the RaI2 (0 0 1) surface in Pnma was studied in ML-r2SCAN+rVV10, where its predicted surface band gap equals 3.85 eV.
Within ML-DFT-r2SCAN, the BaGa2Ge2O8 (0 1 0) surface in P21/c is found to have a predicted surface band gap of 3.34 eV.
Within ML-DFT-r2SCAN, the Mg2GeAs4 (0 0 1) surface in Pnma is found to have a predicted surface band gap of 0.72 eV.
The (101) surface of ScAsO4 in I41/amd was studied in ML-DFT-r2SCAN, where its predicted surface band gap equals 4.28 eV.
Within ML-DFT-r2SCAN, the RbO3 (1 0 -1) surface in P21/c is found to have a predicted surface band gap of 1.55 eV.
Within ML-DFT-r2SCAN, the RaPF7 (0 1 0) surface in P21/m is found to have a predicted surface band gap of 7.19 eV.
the TlIn2F7 (0 1 0) surface in Immm was studied in ML-r2SCAN+rVV10, where its predicted surface band gap equals 4.15 eV.
The (0 1 0) surface plane of Na7O2(PO4) in Pna21 was studied in ML-DFT-r2SCAN, where its predicted surface band gap equals 1.85 eV.
Within ML-r2SCAN+rVV10, the P14H16CdN2O6S (1 0 -1) surface in C2/c is found to have a predicted surface band gap of 2.80 eV.
the Be5Si3O13 (0001) surface in P63/m was studied in ML-DFT-r2SCAN, where its predicted surface band gap equals 3.03 eV.
Within ML-r2SCAN+rVV10, the Ag3TaS2Se2 (1 0 0) surface in Cmm2 is found to have a predicted surface band gap of 1.61 eV.
the BiGeBS4 (1 0 -1) surface in P21 was studied in ML-r2SCAN+rVV10, where its predicted surface band gap equals 1.76 eV.
The (010) surface of Cd2V2O7 in C2/m was studied in ML-DFT-r2SCAN, where its predicted surface band gap equals 2.68 eV.
the LuMoO4 (1 1 0) surface in C2/c was studied in ML-r2SCAN+U, where its predicted surface band gap equals 1.13 eV.
Within ML-DFT-r2SCAN, the PIrI (0 1 0) surface in P21/c is found to have a predicted surface band gap of 0.66 eV.
the FePtNbO6 (20-21) surface in P-31c was studied in ML-r2SCAN+U, where its predicted surface band gap equals 0.73 eV.
the Gd2Zr2O7 (1 1 1) surface in C2/m was studied in ML-DFT-r2SCAN, where its predicted surface band gap equals 4.26 eV.
Within ML-DFT-r2SCAN, the BaIrO4 (0 0 1) surface in C2/c is found to have a predicted surface band gap of 0.24 eV.
Within ML-r2SCAN+rVV10, the (130) surface of Sr2CdP2 in Cmc21 is found to have a predicted surface band gap of 1.29 eV.
Within ML-DFT-r2SCAN, the (021) surface of InAl2N3 in Cmc21 is found to have a predicted surface band gap of 1.91 eV.
Within ML-DFT-r2SCAN, the SrAgSeF (1 0 1) surface in P4/nmm is found to have a predicted surface band gap of 0.98 eV.
Within ML-DFT-r2SCAN, the (11-1) surface of LaCuTeSe in P21/c is found to have a predicted surface band gap of 0.63 eV.
Within ML-DFT-r2SCAN, the CaVZn4FeTeO12 (1 0 -6) surface in P21/c is found to have a predicted surface band gap of 1.46 eV.
the Sr5Ge2P6 (1 0 0) surface in Pbam was studied in ML-r2SCAN+rVV10, where its predicted surface band gap equals 0.20 eV.